bilayer TaNiTe3; ML-r2SCAN+rVV10 (remark: this method failed a lab check); separation work: 0.351 J/m²
bilayer Ag2WS4; ML-r2SCAN+rVV10 (remark: this method failed a lab check); separation work: 0.232 J/m²
BL VO(OH)2; ML-r2SCAN+rVV10 (remark: this method failed a lab check); separation work: 0.933 J/m²
BL TiBr2; ML-r2SCAN+rVV10 (remark: this method failed a lab check); separation work: 0.201 J/m²
ZrS homobilayer (parent space group 194); ML-r2SCAN+rVV10 (remark: this method failed a lab check); separation work: 0.480 J/m²
BL AgAsO3; ML-r2SCAN+rVV10 (remark: this method failed a lab check); separation work: 0.385 J/m²
BL YGaI; ML-r2SCAN+rVV10 (remark: this method failed a lab check); separation work: 0.236 J/m²
BL AgInP2Se6; ML-r2SCAN+rVV10 (remark: this method failed a lab check); separation work: 0.266 J/m²
bilayer ZrTeSe4; ML-r2SCAN+rVV10 (remark: this method failed a lab check); separation work: 0.274 J/m²
BL Ta3TeCl7; ML-r2SCAN+rVV10 (remark: this method failed a lab check); separation work: 0.242 J/m²
BL NiTeO3; ML-r2SCAN+rVV10 (remark: this method failed a lab check); separation work: 0.451 J/m²
BL MoAg2Se4; ML-r2SCAN+rVV10 (remark: this method failed a lab check); separation work: 0.290 J/m²
BL TaSe2Cl2; ML-r2SCAN+rVV10 (remark: this method failed a lab check); separation work: 0.234 J/m²
bilayer GaMnSe; ML-r2SCAN+rVV10 (remark: this method failed a lab check); separation work: 0.354 J/m²
BL RhNiTe4; ML-r2SCAN+rVV10 (remark: this method failed a lab check); separation work: 0.743 J/m²
bilayer TaGe2; ML-r2SCAN+rVV10 (remark: this method failed a lab check); separation work: 0.398 J/m²
BL NaBiO2; ML-r2SCAN+rVV10 (remark: this method failed a lab check); separation work: 0.392 J/m²
BL CuTa2S4; ML-r2SCAN+rVV10 (remark: this method failed a lab check); separation work: 0.403 J/m²
bilayer MgCl2; ML-r2SCAN+rVV10 (remark: this method failed a lab check); separation work: 0.168 J/m²
BL Ti2PS2; ML-r2SCAN+rVV10 (remark: this method failed a lab check); separation work: 0.371 J/m²
BL LaBr2; ML-r2SCAN+rVV10 (remark: this method failed a lab check); separation work: 0.201 J/m²
BL MgPTe3; ML-r2SCAN+rVV10 (remark: this method failed a lab check); separation work: 0.247 J/m²
BL TaS; ML-r2SCAN+rVV10 (remark: this method failed a lab check); separation work: 0.539 J/m²
BL PbLu2Cl4; ML-r2SCAN+rVV10 (remark: this method failed a lab check); separation work: 0.210 J/m²